Estimated by a model fitted to DFT

Task: estimate the surrogate HSE06 result for a Fe interstitial defect neighboring La incorporated on the Hf sublattice in ferroelectric orthorhombic hafnium oxide (remark: shallow levels aren't counted).
Answer: charge-state transition level (+2/+1) referenced to the VBM 2.05 eV